Estimated by a model fitted to DFT

α-Al2O3, substitutional Mn on the Al site paired with a single Cu atom replacing Al at nearest-neighbour distance by ML-HSE06 (remark: shallow levels aren't counted) => energy of the +2/+1 transition above the valence band top 0.59 eV
SiGe, ordered as zinc blende (the real alloy is random), Be replacing a Ge atom next to interstitial F by estimated HSE06 => binding energy with the Fermi level at the valence band's top 1.48 eV